ML estimates for known or invented materials (not calculations).

With ML-r2SCAN, we obtain for Al2 C4 Fe6 Se9 Sr9 (space group P21/m) an interband ε_2 at 0.75 eV of 6.

Calculations on intermetallic Sr6Ag5Zn (space group Cmmm) with ML-r2SCAN yield an interband ε_2 at 0.75 eV of 8.

With ML-r2SCAN, we obtain for ordered MnIn0.5Ga4.5 (space group P4/mmm) an interband ε_2 at 0.75 eV of 85.

With ML-r2SCAN, we obtain for intermetallic HfTiPd4Zn2 (space group P4/mmm) an interband ε_2 at 0.75 eV of 40.

Calculations on intermetallic Hf6NbRh5 (space group Cmmm) with ML-r2SCAN yield an interband ε_2 at 0.75 eV of 51.

With ML-r2SCAN, we obtain for ScMo6S8 (space group Cmmm) an interband ε_2 at 0.75 eV of 5.

With ML-r2SCAN, we obtain for Au5 Sb1 Sr2 (space group Cmcm) an interband ε_2 at 0.75 eV of 36.

Calculations on intermetallic HfAg2ZnV2 (space group P21/m) with ML-r2SCAN yield an interband ε_2 at 0.75 eV of 43.

Calculations on intermetallic BeTiCoNi (space group F-43m) with ML-r2SCAN yield an interband ε_2 at 0.75 eV of 27.

Calculations on MgRh4Ge3 (space group I4/mmm) with ML-r2SCAN yield an interband ε_2 at 0.75 eV of 29.

Calculations on intermetallic RuY4Cu3 (space group P4/mmm) with ML-r2SCAN yield an interband ε_2 at 0.75 eV of 36.

Calculations on barium lanthanum palladium arsenide (BaLa2Pd4As4) (space group Pmmm) with ML-r2SCAN yield an interband ε_2 at 0.75 eV of 20.

With ML-r2SCAN, we obtain for ordered ZrSi0.5Ge1.5 (space group I4/mmm) an interband ε_2 at 0.75 eV of 35.

Calculations on Sr2Ti3PtSb4 (space group P-4m2) with ML-r2SCAN yield an interband ε_2 at 0.75 eV of 17.

Calculations on BaMgAs2 (space group Pnma) with ML-r2SCAN yield an interband ε_2 at 0.75 eV of 8.

Calculations on BaPd2Sn3 (space group P6/mmm) with ML-r2SCAN yield an interband ε_2 at 0.75 eV of 33.

With ML-r2SCAN, we obtain for scandium rhodium antimonide (ScRh6Sb4) (space group P-6) an interband ε_2 at 0.75 eV of 32.

Calculations on CaScNi2Al4 (space group Amm2) with ML-r2SCAN yield an interband ε_2 at 0.75 eV of 36.

With ML-r2SCAN, we obtain for intermetallic La3NiGa3Rh2 (space group P-62m) an interband ε_2 at 0.75 eV of 47.

Calculations on intermetallic Sr2Ir2Sn (space group Fdd2) with ML-r2SCAN yield an interband ε_2 at 0.75 eV of 31.

Calculations on intermetallic CoAuSn2 (space group Pmmn) with ML-r2SCAN yield an interband ε_2 at 0.75 eV of 45.

Calculations on intermetallic Au8Bi (space group P4/nmm) with ML-r2SCAN yield an interband ε_2 at 0.75 eV of 75.

With ML-r2SCAN, we obtain for C1 Mo2 Si2 Y1 (space group P4/mmm) an interband ε_2 at 0.75 eV of 33.

Calculations on intermetallic La6NiIr3 (space group P21/m) with ML-r2SCAN yield an interband ε_2 at 0.75 eV of 44.

Calculations on tin zinc germanide (Sn5ZnGe2) (space group I4/mmm) with ML-r2SCAN yield an interband ε_2 at 0.75 eV of 74.

With ML-r2SCAN, we obtain for Zr10Ga3Sb3N2 (space group R-3m) an interband ε_2 at 0.75 eV of 42.

Calculations on intermetallic Ce6In3FePd6 (space group Cmmm) with ML-r2SCAN yield an interband ε_2 at 0.75 eV of 50.

Calculations on Ba2PdAg6Al (space group R-3m) with ML-r2SCAN yield an interband ε_2 at 0.75 eV of 43.

Calculations on intermetallic Mg2Pt9Ga (space group P-6) with ML-r2SCAN yield an interband ε_2 at 0.75 eV of 53.

With ML-r2SCAN, we obtain for Bi1 In2 Pt2 Sb1 (space group Cmmm) an interband ε_2 at 0.75 eV of 47.

Calculations on PdCaTe4 (space group I41/a) with ML-r²SCAN+rVV10 yield an interband ε_2 at 0.75 eV of 34.